# Machine-learning estimates for materials that may not exist

According to ML-r2SCAN+rVV10, the Fe(100)–ML GaS interface has an unrelaxed interfacial cleavage energy of 1.95 J/m^2.

According to ML-r2SCAN+rVV10, the Tl(10-10)–ML MoTe₂ interface has an unrelaxed interfacial cleavage energy of 0.43 J/m^2.

At the ML-r2SCAN+rVV10 level, the AuIn₂(111)–ML HfSe₂ interface shows an unrelaxed interfacial cleavage energy of 0.48 J/m^2.

According to ML-r2SCAN+rVV10, the Cr(110)–ML phosphorene interface has an unrelaxed interfacial cleavage energy of 5.05 J/m^2.

According to ML-r2SCAN+rVV10, the Mg(10-10)–ML GaTe interface has an unrelaxed interfacial cleavage energy of 0.32 J/m^2.

At the ML-r2SCAN+rVV10 level, the W(110)–ML GaTe interface shows an unrelaxed interfacial cleavage energy of 1.35 J/m^2.

According to ML-r2SCAN+rVV10, the Pd(110)–ML SnO interface has an unrelaxed interfacial cleavage energy of 2.58 J/m^2.

According to ML-r2SCAN+rVV10, the VTe₂–ML arsenene interface has an unrelaxed interfacial cleavage energy of 0.26 J/m^2.